Learned estimates of DFT results for materials that may not exist (not first-principles results)

ML-r2SCAN meta-GGA run on Mn2Si3CN4 (P-4m2) finished: electron band mass = 0.90 m0
ML-r2SCAN, without spin-orbit coupling, over all directions run on NbSbMnO6 (P42nm) finished: electron band mass = 1.58 m0
ML-r2SCAN+rVV10 run on K2TiTeSe2 (Cmcm) finished: electron band mass = 0.87 m0
ML-r2SCAN+rVV10 run on C17H8Cl2F4S2 (P-1) finished: electron band mass = 5.3 m0
ML-r2SCAN+rVV10 run on Cs2RbGe2F7 (C2/m) finished: electron band mass = 1.11 m0
ML-r2SCAN meta-GGA run on Ba2Sm2MgTi3O12 (P1) finished: electron band mass = 1.12 m0
ML-r2SCAN+rVV10 run on C8H6Br2CdN4 (Cmcm) finished: electron band mass = 4.2 m0
ML-r2SCAN+U run on LiV3OF13 (C2/c) finished: electron band mass = 20.1 m0
ML-r2SCAN meta-GGA run on barium thiocyanate (C2/c) finished: electron band mass = 2.01 m0
ML-r2SCAN meta-GGA run on CuTiSiO5 (C2/c) finished: electron band mass = 7.0 m0
ML-r2SCAN+rVV10 run on C6H18HgCoN4Sb2Pd5 (P-1) finished: electron band mass = 1.42 m0
ML-r2SCAN meta-GGA run on Rb2CaBe8CuP7 (P21) finished: electron band mass = 0.53 m0
ML-HSE06 with spin-orbit coupling where it matters, over all directions run on Ca2Ge11Te12Se (P-1) finished: electron band mass = 0.245 m0
ML-r2SCAN+rVV10 run on C34H32CoN6O6 (P-1) finished: electron band mass = 9.0 m0
ML-r2SCAN+rVV10 run on RbLiCaHfTlCl9 (P21) finished: electron band mass = 6.1 m0
ML-HSE06 with spin-orbit coupling where it matters, over all directions run on cesium lithium zinc antimonide Cs7LiZn8Sb8 (C222) finished: electron band mass = 0.29 m0
ML-r2SCAN meta-GGA run on K2TlCd2Cl7 (C2/m) finished: electron band mass = 0.76 m0
ML-r2SCAN meta-GGA run on Sr2AlO3F (P4/nmm) finished: electron band mass = 0.53 m0
ML-r2SCAN+rVV10 run on barium platinum oxide Ba4PtO6 (R-3c) finished: electron band mass = 3.0 m0
ML-r2SCAN+rVV10 run on SiTeCl (C2/m) finished: electron band mass = 0.49 m0
ML-r2SCAN+rVV10 run on Hf(BCl4)4 (P-43m) finished: electron band mass = 12.5 m0
ML-r2SCAN+rVV10 run on C2PN3Br4 (C2/m) finished: electron band mass = 4.1 m0
ML-r2SCAN+U run on nickel tungsten oxide Ni2WO6 (P312) finished: electron band mass = 2.15 m0
ML-r2SCAN meta-GGA run on Rb2Ca2(SO4)3 (P213) finished: electron band mass = 0.54 m0